compound; symmetry; system; theory; remark; result
silicon tantalum oxynitride glass (Ta/(Si+Ta) = 0.32, N/(N+O) = 0.14); -; -; an ML model of a learned potential; -; mass density 3.95 g cm⁻³
CsHf6Se8; P-3; -; ML-r²SCAN; -; formation energy from the elements -1.39 eV per atom
ordered Ba0.5Ca0.5CuAu; I4/mmm; point defect V_Cu^0, in the copper-rich limit; ML-r²SCAN; -; formation energy E_f 0.18 eV
SrAcFeTiSe6; F-43m; -; ML-HSE; -; static k value 56.2
GeB4Mo4PdW8; R3m; -; ML-GGA-PBEsol; -; resistivity ρ at 300 K 38.8 micro-ohm cm
Mg6Ga2Ag9Ir3; P3m1; -; ML-r²SCAN; -; plasma frequency 5.03 eV
monolayer PtSe2 on Pd(110); -; -; ML-r2SCAN+rVV10 with HSE06 band edges; this method failed a lab check; Schottky barrier to the conduction band 1.10 eV
TiFePt2(101); I4/mmm; -; ML-r²SCAN; -; WF 4.19 eV
Sr2Ti15In7SnAu3; I4mm; -; ML-r²SCAN; -; plasma frequency 1.89 eV
P6/mmm YSi2 (11-20) contact on Pmc2_1 InGaN2 (010) [wurtzite (10-10)]; -; -; ML-r2SCAN+rVV10 with HSE06 band edges; this method failed a lab check; Schottky barrier to the conduction band -0.11 eV
Sr0.5Pb0.5TiO3/NaSbO3 interface (substrate: NaSbO3(001)); -; -; an ML model of a dielectric-dependent hybrid+SOC; this method failed a lab check; band offset CBM(NaSbO3) − CBM(Sr0.5Pb0.5TiO3) -0.83 eV
Fm-3m LaN (100)/Pnma TaVO5 (100) heterojunction; -; -; ML-r2SCAN+rVV10 with HSE06 band edges; -; band offset VBM(LaN) − VBM(TaVO5) 3.07 eV
Pd6AlCu(201); P4/mmm; -; ML-r²SCAN; -; WF 4.87 eV
AlAsP (P content 68.75%)/In0.4375Al0.125Ga0.4375As interface (substrate: InP(001)); -; -; ML-HSE06+SOC; this method failed a lab check; band offset CBM(In0.4375Al0.125Ga0.4375As) − CBM(AlAs0.3125P0.6875) -0.16 eV
Ti2Al2Cu; Cmcm; (100) surface; ML-r²SCAN; -; surface energy γ 1.92 J m-2
Se0.56Te0.44 glass; -; -; ML-r2SCAN+rVV10; a learned potential made the glass; tensile modulus 16.2 GPa
CsYO2; P6_3/mmc; -; ML-r²SCAN; -; modulus of rigidity 45.2 GPa
Im-3m Nb (111) contact on P6_3cm YInO3 (11-20); -; -; ML-r2SCAN+rVV10 with HSE06 band edges; this method failed a lab check; Schottky barrier to the conduction band 0.12 eV
CdNb2O6; P-31m; -; ML-r2SCAN, quasi-harmonic to first order; -; average linear CTE at 300 K (r2SCAN) 8.4 ppm/K
Ti4Cr2Si5; Ibam; interchange of one Cr atom and one Ti atom, charge: 0; ML-r²SCAN; -; total energy change on exchanging the positions of two nearby atoms 0.54 eV
Ta2OTc; Fm-3m; -; ML-GGA-PBEsol; -; modulus of rigidity 101 GPa
Rb7Na7Al2CdTe11(001); P4/nmm; -; ML-r2SCAN+rVV10; -; ionisation energy 3.04 eV
CsInSb3As(011); Pnma; -; ML-r2SCAN+rVV10; -; ionisation energy 3.73 eV
CrPd4Au2; P1; -; ML-r²SCAN; -; plasma frequency 3.03 eV